Task: estimate the ML-r2SCAN with HSE06 band edges result for Zr on α-Ga2O3(0001) (remark: this method failed a lab check).
Answer: electron barrier 0.0 eV

Task: estimate the ML-DFT-r2SCAN result for In2Pd8Te (P4/mmm, tetragonal).
Answer: bulk modulus 147 GPa

Task: estimate the ML-DFT-r2SCAN result for Al2Fe4SbIrO12 (I-4).
Answer: mean electron mass 5 electron masses

Q: What does ML-DFT-r2SCAN give for Hf3Sc on amorphous HfO2 with 4.5 O/nm² between them (remark: a learned potential made the glass)?
A: The unrelaxed work of separation is 3.7 J/m².